Neural-network predictions for real and hypothetical materials (not calculations)

With ML-DFT (r2SCAN), we obtain for RbNa3Li4O4 (P31) a theoretical minimum κ$_L$ of 1.39 W m⁻¹ K⁻¹.

With ML-DFT (r2SCAN), we obtain for Ca$_3$Si$_2$Bi$_3$Rh$_3$CO$_9$ (P$\bar{1}$, No. 2) a 11 component of the elastic stiffness tensor in Voigt notation of 137 GPa.